Estimated by a model fitted to DFT

crystal  case  method  result
hexagonal GaN  nearest-neighbor pair of an extra, interstitial gallium atom and substitutional tungsten on the gallium sublattice  estimated HSE06  fixed-charge binding energy for W_Ga(0) + Ga_i(+1) → W_Ga–Ga_i(+1) 1.78 eV
4H-SiC  complex of As replacing a Si atom and In at a Si site  ML-HSE06  binding energy with the Fermi level at mid-gap 0.42 eV